{"formula": "glassy HfGeOxNy (Hf:Ge = 78:22, O:N = 52:48)", "xc": "ML-r²SCAN+rVV10", "remark": "a learned potential made the glass", "energy of formation ΔEf [eV atom⁻¹]": -2.4}
{"formula": "MgPtAl", "sg": "F-43m", "case": "(110) surface", "xc": "ML-RPBE", "energy of adsorption of OH (GGA-RPBE) [eV]": -1.2}
{"formula": "Mo2SnY3Na2O7", "sg": "Amm2, No. 38", "case": "(010) slab", "xc": "ML-r²SCAN+rVV10", "work function φ [eV]": 2.6}
{"formula": "LaMgKTe3", "sg": "Cmcm, No. 63", "case": "(010) slab", "xc": "ML-r²SCAN+rVV10", "E_vac − E_VBM [eV]": 4.1}
{"formula": "In2Cd4O7", "sg": "P6_3/mmc, No. 194", "xc": "ML-r²SCAN", "bulk modulus [GPa]": 126}
{"formula": "GaS monolayer/RhTe2 interface", "xc": "ML-r²SCAN+rVV10", "unrelaxed separation energy per unit area [J m-2]": 0.2}
{"formula": "PdGa5 on Ge(001)", "xc": "ML-r²SCAN", "interface energy per unit area [J m-2]": 0.5}
{"formula": "RuBr2Cl2", "sg": "Cmmm, No. 65", "xc": "ML-r²SCAN+rVV10", "mh* [m_e]": 1.6}
{"formula": "Mn3Li4O8", "sg": "R-3m, No. 166", "xc": "ML-r²SCAN+U", "ΔEf [eV atom⁻¹]": -2.1}
{"formula": "Sr2ZrTe4", "sg": "Pbam", "case": "Ac on Sr's site", "xc": "ML-r²SCAN+rVV10 with HSE06 band edges", "remark": "further charges may be stable", "charge-state transition level (1+/0) referenced to the VBM [eV]": 0.9}
{"formula": "Mn2Nd2O7", "sg": "P2_1, No. 4", "xc": "ML-r²SCAN", "remark": "4f levels left out", "predicted band gap [eV]": 1.4}
{"formula": "Li5Si2", "sg": "R-3, No. 148", "xc": "ML-r²SCAN", "bulk resistivity at room temperature [micro-ohm cm]": 32}
{"formula": "Mg12GeBi3", "sg": "Pmmm, No. 47", "xc": "ML-r²SCAN", "ΔEf [eV atom⁻¹]": -0.1}
{"formula": "BaCe2O4", "sg": "Pnma", "case": "O vacancy", "xc": "ML-r²SCAN with HSE06 band edges", "remark": "further charges may be stable", "charge-state transition level (1+/0) referenced to the VBM [eV]": 2.1}
{"formula": "bilayer HfVS4", "xc": "ML-r²SCAN+rVV10", "remark": "this method failed a lab check", "work of adhesion [J m-2]": 0.31}
{"formula": "Hf6Co2Ge2W3C", "sg": "Cmc2_1, No. 36", "xc": "ML-r²SCAN", "bulk resistivity at room temperature [micro-ohm cm]": 97}